Ge1 S1 (R-3m), (01-18)-oriented surface / ML-r2SCAN+rVV10 / surface energy: 0.36 J/m²